Estimates from a network trained on simulations for possibly hypothetical materials:

ML-r2SCAN+U+rVV10 gives Tl3MnF7 (P4/mbm) an electron effective mass of 1.71 m_e. ML-r2SCAN+rVV10 gives Cs3ZnCl5 (I4/mcm) an electron effective mass of 0.47 m_e. ML-r2SCAN+U gives AgZnSmF6 (P21/m) an electron effective mass of 0.57 m_e. ML-r2SCAN+U predicts that Li4Fe2O5 (P21/c) has an electron effective mass of 15.1 m_e.